Machine-learning estimates, not calculations

formula; symmetry; case; theory; result
zinc-blende GaAs; F-43m; substitutional Te on the As site in the first coordination shell of Sr on the Ga sublattice; ML-predicted HSE06; complex binding energy, Sr_Ga(-1) + Te_As(+1) → Sr_Ga–Te_As(0) 0.43 eV
4H-SiC; -; Pt occupying one C site as a nearest neighbour of interstitial F; estimated HSE06; E_B (neutral) 3.01 eV
β-Ga2O3; -; F on O's site next to Y on Ga's site; surrogate HSE06; binding energy for E_F pinned at mid-gap 0.16 eV
molybdenite (MoS2); P63/mmc; interstitial H next to interstitial K; estimated HSE06; binding energy, neutral complex from neutral partners 1.04 eV